ML estimates for known or invented materials (not calculations):

Task: estimate the ML-r2SCAN result for Y2SeS2 (Fddd) (temperature: 300).
Answer: isotope-pure κph at T = 300 K, averaged over directions (BTE, r2SCAN) 4.7 W/m-K

Q: What does ML-r²SCAN+rVV10 give for 1L MoTe2/HfSiS?
A: The unrelaxed interfacial cleavage energy is 0.32 J m-2.

Task: estimate the ML-r²SCAN+rVV10 result for Sc4C3N6O3 (P43212).
Answer: formation energy from the elements -1.79 eV atom⁻¹

Task: estimate the ML-r2SCAN result for Al with Mg in solid solution (700 K).
Answer: Gibbs free energy of grain boundary segregation -0.31 eV

Q: What does an ML model of a learned potential give for Si0.61Sc0.22Mg0.09La0.08O1.05N0.47 glass?
A: The ρ_mass is 3.30 g/cc.

Q: What does ML-r²SCAN+rVV10 give for Mo3Te4Se2 (P3m1)?
A: The estimated band gap is 0.31 eV.

Q: What does ML-r²SCAN+rVV10 give for HfO2–WO3–SiO2 glass (72 mol% HfO2, 19 mol% WO3, 9 mol% SiO2) (remark: a learned potential made the glass)?
A: The mass density ρm is 7.80 g/cc.

Q: What does ML-r2SCAN give for CaCuGa3 (I-4m2)?
A: The plasma frequency is 6.09 eV.